Learned estimates of DFT results:

Crystal, Theory, Remark, Energy of formation [eV atom⁻¹]
glassy Hf0.55Ta0.26Ge0.19O2.13, ML-r2SCAN+rVV10, a learned potential made the glass, -3.15
glassy Ge0.26Si0.33Te0.3Se0.11, ML-r2SCAN+rVV10, a learned potential made the glass, 0.04
glassy Ta0.35Zr0.31Mg0.22Y0.12O1.895, ML-r2SCAN+rVV10, a learned potential made the glass, -3.34
glassy Si0.93O0.07 (density 2.453 g/cm³), ML-r2SCAN+rVV10, a learned potential made the glass, -0.02
amorphous La75Fe21Ca4 oxide, ML-r2SCAN+rVV10, a learned potential made the glass, -3.40
glassy Sn0.4In0.25Ga0.22Si0.13O1.765, ML-r2SCAN+rVV10, a learned potential made the glass, -1.96
"glassy B-C-N-H (38 at.% C, 12 at.% N and 4 at.% H, balance B, density 2.664 g/cm³)", ML-r2SCAN+rVV10, a learned potential made the glass, 0.10
amorphous Zr64Ta32Cu4 oxide, ML-r2SCAN+rVV10, a learned potential made the glass, -3.40